formula & symmetry & system & theory & remark & result \\
\hline
neodymium gallium garnet (Nd3Ga5O12) & - & - & ML-r²SCANh & - & ion-clamped dielectric constant 3.78 \\
Y3SbO3 & No. 12 & V_O center & ML-r²SCAN with HSE06 band edges & further charges may be stable & trap level E_t − E_v (1+/0) 0.27 eV \\
glassy SbSe9 & - & - & ML-r²SCAN+D3 & a learned potential made the glass & formation energy E_f 0.05 eV/atom \\
SrTiO3 & P4mm & Sr migration by the vacancy mechanism, charge: 2, path: the easiest & ML-r²SCAN on a learned potential's paths & - & migration energy 4.05 eV \\
Rh alloyed with Cd (T = 400 K) & - & - & ML-r2SCAN & - & segregation free energy at grain boundaries (ΔF_seg) -0.62 eV \\
K2PtH4 & No. 98 & - & ML-HSE06 & - & estimated electronic band gap 4.05 eV \\
glassy Si–Mg–O–N (31.9 at.% Si, 3.2 at.% Mg, 61.1 at.% O and 3.9 at.% N) & - & - & ML-HSE06 & a learned potential made the glass & estimated band gap including tail states 5.28 eV \\
Ta2P4O15 & No. 4 & (001) facet, from the bulk band edges & ML-r2SCAN & - & IP 9.65 eV \\